Estimated by a model fitted to DFT

compound; space group; system; method; remark; result
sapphire (Al2O3); -; As on the O sublattice paired with substitutional Cl on the O site at nearest-neighbour distance; estimated HSE06; -; fixed-charge binding energy (q = +4) -0.34 eV
4H-SiC; -; single Sb atom replacing C next to the Zn_C substitutional defect; surrogate HSE06; shallow levels aren't counted; energy of the +2/+1 transition above the valence band top 0.36 eV
monoclinic HfO2; P21/c; substitutional nitrogen on the oxygen sublattice paired with interstitial potassium; ML-predicted HSE06; -; binding energy (attraction positive) for N_O(+5) + K_i(+1) → N_O–K_i(+6) -0.53 eV